Calculated results with some random noise added

2H-WS2 (space group P63/mmc), Cl on S's site next to a vacancy of W
functional: approximate DFT-HSE06
remark: Cl_S–v_W(-3) may not be converged; at or just beyond a band edge in HSE06
E_CBM - E(2−/3−): -0.08 eV

4H-SiC, S_C-H_i associate
functional: approximate DFT-HSE06
remark: S_C–H_i(+3) is lower with its parts further apart
E_CBM - E(3+/1+): 2.73 eV

B3 AlAs, C_As-V_Al associate
functional: approximate DFT-HSE06
remark: C_As–v_Al(0) can rearrange into a lower defect; C_As–v_Al can rearrange into a lower defect
E_CBM - E(0/1−): 1.99 eV

rutile TiO2, Nb_Ti-H_i associate
functional: approximate DFT-HSE06
remark: sensitive to the host's soft mode
E_CBM - E(2+/0): 0.27 eV

rutile SnO2 (space group #136), Nb_Sn-Sb_Sn associate
functional: approximate DFT-HSE06
E_CBM - E(2+/1+): 0.03 eV

HfZrO4 (space group Pc), interstitial H next to interstitial H, an ordered alloy
functional: approximate DFT-HSE06
E_CBM - E(2+/0): 1.61 eV

zinc-blende ZnSe (space group #216), N_Se-V_Zn associate
functional: approximate DFT-HSE06
remark: the host may rearrange around N_Se–v_Zn(+1); N_Se–v_Zn can rearrange into a lower defect
E_CBM - E(1+/2−): 1.38 eV

wurtzite AlN, Be_Al-Sc_Al associate
functional: approximate DFT-HSE06
E_CBM - E(1+/0): 5.81 eV

c-Si, Ag_Si-H_i associate
functional: approximate DFT-HSE06
E_CBM - E(1+/0): 0.88 eV

rhombohedral perovskite AlLaO3, N_O-V_O associate
functional: approximate DFT-HSE06
remark: N_O–v_O(+5) may not be converged
E_CBM - E(5+/3+): 4.39 eV

h-BN (space group P63/mmc), B on N's site next to B on N's site
functional: approximate DFT-HSE06
E_CBM - E(1+/0): 5.13 eV

monoclinic ZrO2 (space group P21/c), Cl on O's site next to Ta on Zr's site
functional: approximate DFT-HSE06
E_CBM - E(2+/1+): 1.58 eV

zircon (ZrSiO4), P_Si-V_Si associate
functional: approximate DFT-HSE06
remark: the host may rearrange around P_Si–v_Si(+2); P_Si–v_Si(+1) can rearrange into a lower defect; the host may rearrange around P_Si–v_Si(+1); P_Si–v_Si can rearrange into a lower defect; a lower state of P_Si–v_Si(+2) may be missing
E_CBM - E(2+/1+): 5.37 eV